amorphous Ta53Ni35Bi12 oxide / ML-r2SCAN+rVV10 (remark: a learned potential made the glass) / formation energy: -2.56 eV/atom
amorphous Al75Ga16Zn9 oxide / ML-r2SCAN+rVV10 (remark: a learned potential made the glass) / formation energy: -2.90 eV/atom
amorphous Mo74B24P2 / ML-DFT (r2SCAN) (remark: a learned potential made the glass) / formation energy: 0.05 eV/atom
amorphous N85H15 at 2.639 g/cm³ / ML-r2SCAN+rVV10 (remark: a learned potential made the glass) / formation energy: 0.11 eV/atom
amorphous MgO<sub>x</sub>N<sub>y</sub> (O:N = 94:6) / ML-r2SCAN+rVV10 (remark: a learned potential made the glass) / formation energy: -2.62 eV/atom
amorphous Zr<sub>0.63</sub>Co<sub>0.09</sub>B<sub>0.28</sub> / ML-DFT (r2SCAN) (remark: a learned potential made the glass) / formation energy: -0.22 eV/atom
amorphous Se56Sb22S22 / ML-r2SCAN+rVV10 (remark: a learned potential made the glass) / formation energy: -0.04 eV/atom
amorphous Hf<sub>0.57</sub>Ge<sub>0.38</sub>Se<sub>0.05</sub> / ML-r2SCAN+rVV10 (remark: a learned potential made the glass) / formation energy: -0.56 eV/atom
amorphous Si45Se18Ge37 / ML-r2SCAN+rVV10 (remark: a learned potential made the glass) / formation energy: 0.05 eV/atom
amorphous Se82Ga18 oxide / ML-r2SCAN+rVV10 (remark: a learned potential made the glass) / formation energy: -1.22 eV/atom
amorphous Ta<sub>0.59</sub>Ti<sub>0.29</sub>K<sub>0.07</sub>Si<sub>0.05</sub>O<sub>2.19</sub> / ML-r2SCAN+rVV10 (remark: a learned potential made the glass) / formation energy: -3.09 eV/atom
amorphous Al<sub>0.47</sub>K<sub>0.31</sub>Si<sub>0.22</sub>O<sub>1.3</sub> / ML-r2SCAN+rVV10 (remark: a learned potential made the glass) / formation energy: -2.96 eV/atom